# Values estimated by a neural network for real and hypothetical materials

- Nb4AlC3(0001) [P63/mmc] contact to Ba3W2O9(11-23) [R-3c]: ML-r2SCAN+rVV10 with HSE06 band edges (remark: this method failed a lab check) n-type Schottky barrier 0.70 eV
- ScNiBi(110) [F-43m]/CsH(100) [Fm-3m] heterojunction, coincidence cell 2: ML-r2SCAN+rVV10 with HSE06 band edges ΔE_v (film relative to the substrate) 2.95 eV